The following values are all machine-learning estimates of the named functional's results, rather than calculations or measurements. Some random noise has been added.

System: the nearest-neighbour configuration of a vacancy on the Cd sublattice and one Ti atom in an interstitial position in CdTe; functional: ML-HSE06; binding energy (cost of moving the two defects far apart, all species neutral): about 3.81 eV.
Our ML-HSE06 estimate of the pair binding energy (energy of the isolated neutral defects minus that of the neutral pair) for the V_C defect paired with the Sb-on-Si substitution at nearest-neighbour distance in 3C-SiC is about 2.35 eV.
ML-HSE06 trap binding energy (last interstitial only, all species neutral, positive if trapped) for the dopant-decorated vacancy Sb4V in Si (Fd-3m) after capturing interstitial Sc: about 1.1 eV.
Result for Cl at an interstitial site paired with an extra O atom between lattice sites at nearest-neighbour distance in 3C-SiC (remark: all defects neutral), ML-HSE06 level, pairwise binding energy: 1.35 eV.
In the case of a complex of the W adatom and O on the S sublattice at nearest-neighbour separation in monolayer MoS2, the pair binding strength (energy by which the neutral pair lies below its separate neutral constituents) from ML-HSE06 is 1.5 eV.
Question: For the nearest-neighbour pair of La at a site normally held by Si and Ru at an interstitial site in SiGe, ordered as zinc blende (the real alloy is random), what is the neutral binding energy (referenced to the two isolated neutral defects, positive if pairing is favoured) in ML-HSE06? Answer: 2.36 eV.
Note on the Bi_Si substitutional defect at the interface that Si3Ge(001) forms with amorphous Ga2O3 (remark: an idealized interface; a learned potential made the glass): dopant segregation energy (positive if the dopant prefers the semiconductor interior to every interface site) with ML-r2SCAN is -1.0 eV.
The ML-HSE06 complex binding energy (sum of the two neutral formation energies minus that of the neutral pair) for the nearest-neighbour configuration of Sc on the Ge sublattice and the Pd_Si substitutional defect in SiGe (F-43m) is about 2.49 eV.
For a system consisting of a single Ru interstitial at the interface of amorphous Al2Hf2O7 on Si(001) (remark: an idealized interface; a learned potential made the glass), the ML-r2SCAN dopant segregation energy (best interface site relative to the semiconductor interior, negative if the interface is preferred) is -0.75 eV.
Applied to an extra S atom between lattice sites and one F atom in place of a host Si atom on neighbouring sites in SiGe, ordered as zinc blende (the real alloy is random), ML-HSE06 gives the neutral binding energy (referenced to the two isolated neutral defects, positive if pairing is favoured) as 3.57 eV.
